- Mn13Sb8As3Se3 (space group P-6, No. 174): ML-r²SCAN elastic constant (C13) 31 GPa
- VZrYO6 (space group P21/c, No. 14): ML-r²SCAN elastic constant (C13) 105 GPa
- GaNb (space group I41/amd, No. 141): ML-r²SCAN elastic constant (C13) 103 GPa
- SnInZn4AlLa4 (space group C2/m, No. 12): ML-r²SCAN elastic constant (C13) 35 GPa
- VRh5Zn4 (space group P4/mmm): ML-r²SCAN elastic constant (C13) 170 GPa
- Cu3Pr8SnS16 (space group R3m): ML-r²SCAN elastic constant (C13) 50 GPa
- Zr2SbPt9 (space group P4/mmm, No. 123): ML-r²SCAN elastic constant (C13) 183 GPa
- RhScBeO4 (space group Imma, No. 74): ML-r²SCAN elastic constant (C13) 148 GPa
- RbBF4 (space group Cmcm, No. 63): ML-r²SCAN elastic constant (C13) 14 GPa
- Pd5Sn2VLaLi (space group Pmn21, No. 31): ML-r²SCAN elastic constant (C13) 85 GPa
- C5H7Cl3O2 (space group P-1, No. 2): ML-r2SCAN+rVV10 elastic constant (C13) 8 GPa
- Sc3Al9In3Cu5Ni13 (space group P4mm): ML-r²SCAN elastic constant (C13) 112 GPa
- BiRh2Te3 (space group Pm): ML-r²SCAN elastic constant (C13) 62 GPa
- LaPd2Pt5 (space group Immm): ML-r²SCAN elastic constant (C13) 141 GPa
- K5LuTi3In6Co (space group P312): ML-r²SCAN elastic constant (C13) 12 GPa
- AuAg2Sr3 (space group Cmmm, No. 65): ML-r²SCAN elastic constant (C13) 26 GPa
- Ga3Pt4Cs2As (space group P-4m2, No. 115): ML-r²SCAN elastic constant (C13) 31 GPa
- RuGa4Cr3Pr4 (space group I4mm, No. 107): ML-r²SCAN elastic constant (C13) 47 GPa
- Pb4O7 (space group P-42m, No. 111): ML-r2SCAN+rVV10 elastic constant (C13) 66 GPa
- CaScO4Ga (space group Pnma, No. 62): ML-r²SCAN elastic constant (C13) 97 GPa
- Sc6Sb3P2Se (space group C2/m, No. 12): ML-r²SCAN elastic constant (C13) 54 GPa
- PtPd6Fe (space group P4/mmm, No. 123): ML-r²SCAN elastic constant (C13) 165 GPa
- Bi2La3Te (space group Immm, No. 71): ML-r2SCAN+rVV10 elastic constant (C13) 39 GPa
- Nd2B8O15 (space group P2/c): ML-r²SCAN elastic constant (C13) 105 GPa